{"formula": "Cs2SCl6", "sg": "P21/c", "case": "(100) surface", "xc": "ML-r2SCAN+rVV10", "specific surface energy [J m⁻²]": 0.20}
{"formula": "trigonal Al₂GeKP", "sg": "#164", "case": "(101̄0) facet", "xc": "ML-r2SCAN+rVV10", "specific surface energy [J m⁻²]": 0.71}
{"formula": "monoclinic GeIr₂Nb₂Si", "sg": "#6", "case": "(031) facet", "xc": "ML-r2SCAN meta-GGA", "specific surface energy [J m⁻²]": 2.43}
{"formula": "cubic CCr₃Tl", "sg": "#221", "case": "(110) facet", "xc": "ML-DFT-LDA", "specific surface energy [J m⁻²]": 2.25}
{"formula": "tetragonal Ag₆Au₆Nb₃Ta₄", "sg": "#139", "case": "(001) facet", "xc": "ML-r2SCAN meta-GGA", "specific surface energy [J m⁻²]": 1.00}
{"formula": "orthorhombic AsInRb₂S", "sg": "#57", "case": "(010) facet", "xc": "ML-r2SCAN+rVV10", "specific surface energy [J m⁻²]": 0.27}
{"formula": "Ca3Te2Se", "sg": "P63/mmc", "case": "(10-16) surface", "xc": "ML-r2SCAN+rVV10", "specific surface energy [J m⁻²]": 0.71}
{"formula": "hexagonal CCrInNb", "sg": "#194", "case": "(0001) facet", "xc": "ML-r2SCAN meta-GGA", "specific surface energy [J m⁻²]": 1.63}
{"formula": "orthorhombic C₄Nb₃W", "sg": "#65", "case": "(201) facet", "xc": "ML-r2SCAN meta-GGA", "specific surface energy [J m⁻²]": 1.51}
{"formula": "orthorhombic HgS₄SiSr", "sg": "#34", "case": "(301) facet", "xc": "ML-r2SCAN meta-GGA", "specific surface energy [J m⁻²]": 0.37}
{"formula": "monoclinic BiIn₁₅Mg₉N₃₂Sn₇", "sg": "#8", "case": "(100) facet", "xc": "ML-r2SCAN meta-GGA", "specific surface energy [J m⁻²]": 1.52}
{"formula": "MgSbAsO4", "sg": "Pbam", "case": "(010) surface", "xc": "ML-r2SCAN+rVV10", "specific surface energy [J m⁻²]": 0.45}